Estimated by a model fitted to DFT

P6/mmm YSi2(10-11)/P4/mmm MnGa(001) stack | ML-r²SCAN+rVV10 | work per unit area to separate the interface into two free surfaces: 2.9 J/m2
Pnnm NiSb2(010)/Fm-3m MgO(100) stack | ML-r²SCAN+rVV10 (remark: this method failed a lab check: work of separation) | work per unit area to separate the interface into two free surfaces: 0.4 J/m2
P63/mmc Ru(10-10)/R3c BiAlO3(11-20) stack | ML-r²SCAN+rVV10 (remark: this method failed a lab check: work of separation) | work per unit area to separate the interface into two free surfaces: 2.3 J/m2
Pm-3m NbIr3(110)/Pnma SrNbO3(010) stack | ML-r²SCAN+rVV10 | work per unit area to separate the interface into two free surfaces: 3.2 J/m2
Fm-3m Rb2O(111) on P212121 BaSiO3(001) | ML-r²SCAN+rVV10 | work per unit area to separate the interface into two free surfaces: 0.5 J/m2
Pt(001) on Ni2Si(101) | ML-r²SCAN+rVV10 (remark: this method has passed no lab check, and failed one on pairs that react) | reversible work per unit area to separate the interface into two free surfaces: 4.5 J/m2
P-4m2 InGaP2(112) [zincblende (110)]/Pm-3m CsHgF3(110) stack | ML-r²SCAN+rVV10 | work per unit area to separate the interface into two free surfaces: 1.4 J/m2
I4/mmm ZrAl3(101)/Fm-3m ZrC(100) stack | ML-r²SCAN+rVV10 | work per unit area to separate the interface into two free surfaces: 2.5 J/m2
Pm-3m LaPb3(100)/Pm-3m Ca3PN(100) stack | ML-r²SCAN+rVV10 (remark: this method failed a lab check: work of separation) | work per unit area to separate the interface into two free surfaces: 1.2 J/m2
P42/mnm IrO2(100) on Cmmm Ta5B6(010) | ML-r²SCAN+rVV10 | work per unit area to separate the interface into two free surfaces: 4.1 J/m2
F-43m VFeSb(110)/P4mm BaTiO3(110) stack | ML-r²SCAN+rVV10 | work per unit area to separate the interface into two free surfaces: 2 J/m2
P-6m2 LiPd(0001) on I41/amd MoB(001) | ML-r²SCAN+rVV10 | work per unit area to separate the interface into two free surfaces: 3 J/m2
I41md TaAs(001)/P63/mmc TlInS2(0001) stack | ML-r²SCAN+rVV10 (remark: this method failed a lab check: work of separation) | work per unit area to separate the interface into two free surfaces: 0.9 J/m2
Al(001) on CaF2(111) (fluorite structure) | ML-r²SCAN+rVV10 (remark: this method failed a lab check: a work of adhesion's change between two substrates) | reversible work per unit area to separate the interface into two free surfaces: 0.3 J/m2
Im-3m K(110)/Pnma Co2Si(100) stack | ML-r²SCAN+rVV10 | work per unit area to separate the interface into two free surfaces: 1.3 J/m2
Pm-3m RuAl(111)/P63/mmc TaS2(0001) stack | ML-r²SCAN+rVV10 | work per unit area to separate the interface into two free surfaces: 2.2 J/m2